Machine-learning estimates for possibly hypothetical materials (not first-principles results).

Q: What does ML-r2SCAN+rVV10 with HSE06 band edges give for orthorhombic PtSi(101) on a tetragonal CuGaSe2(101) substrate (remark: this method failed a lab check)?
A: The electron barrier is 0.64 eV.

Q: What does ML-r2SCAN0 give for Mg2GeO4 [Cmc21, orthorhombic]?
A: The static dielectric constant is 13.9.